{"compound": "amorphous 64.9GeO2-28.4Al2O3-6.8Y2O3 (mol%)", "method": "an ML model of a learned potential", "density (d) [g cm⁻³]": 3.55}
{"compound": "amorphous Te19Si31S50", "method": "an ML model of a learned potential", "density (d) [g cm⁻³]": 2.34}
{"compound": "amorphous Ge10Se81Te9", "method": "an ML model of a learned potential", "density (d) [g cm⁻³]": 4.23}
{"compound": "amorphous As50Si7S43", "method": "an ML model of a learned potential", "density (d) [g cm⁻³]": 3.15}
{"compound": "amorphous Ge36Si15Se26Te23", "method": "an ML model of a learned potential", "density (d) [g cm⁻³]": 4.46}
{"compound": "amorphous As92Y8 oxynitride with 12% N", "method": "an ML model of a learned potential", "density (d) [g cm⁻³]": 3.91}
{"compound": "amorphous Si0.6Al0.4O0.919N0.587", "method": "an ML model of a learned potential", "density (d) [g cm⁻³]": 2.78}
{"compound": "amorphous Ge37Sb9Te21Se33", "method": "an ML model of a learned potential", "density (d) [g cm⁻³]": 5.04}
{"compound": "amorphous Si0.68La0.32O1.162N0.452", "method": "an ML model of a learned potential", "density (d) [g cm⁻³]": 4.04}
{"compound": "amorphous As7Ga6Te82Se5", "method": "an ML model of a learned potential", "density (d) [g cm⁻³]": 5.61}
{"compound": "amorphous Sb15Si9Se66S10", "method": "an ML model of a learned potential", "density (d) [g cm⁻³]": 4.13}
{"compound": "amorphous As42Te48S10", "method": "an ML model of a learned potential", "density (d) [g cm⁻³]": 5.08}
{"compound": "amorphous Ge26As39S35", "method": "an ML model of a learned potential", "density (d) [g cm⁻³]": 3.75}
{"compound": "amorphous As28Sb14S58", "method": "an ML model of a learned potential", "density (d) [g cm⁻³]": 3.38}
{"compound": "amorphous Ga74La26 oxide", "method": "an ML model of a learned potential", "density (d) [g cm⁻³]": 4.85}
{"compound": "amorphous S81Y10La9 oxynitride with 15% N", "method": "an ML model of a learned potential", "density (d) [g cm⁻³]": 3.43}